Cr2CAs (P6_3/mmc) by ML-r²SCAN (remark: without LO-TO splitting) => ω_max(Γ) 643 1/cm
Ta3Ir on a-ZrO2 by ML-r²SCAN (remark: a learned potential made the glass) => work of adhesion Wad for rigid separation 3.69 J m-2